Machine-learning estimates, not calculations

| Compound | System | Functional | Remark | Transition level above valence band (+2/+1) [eV] |
|---|---|---|---|---|
| m-hafnium oxide | chromium–tungsten complex (Cr_i–W_Hf) | ML-estimated HSE06 hybrid DFT | shallow levels aren't counted | 3.18 |